Neural-network predictions for materials that may not exist (not first-principles results)

ML-HSE06+SOC run on interface of In0.1875Ga0.8125As0.6875Sb0.3125 with Al0.375Ga0.625As0.5625Sb0.4375, coherently strained to (110)-oriented InP (remark: this method failed a lab check) finished: ΔEv (In0.1875Ga0.8125As0.6875Sb0.3125 relative to Al0.375Ga0.625As0.5625Sb0.4375) = 0.12 eV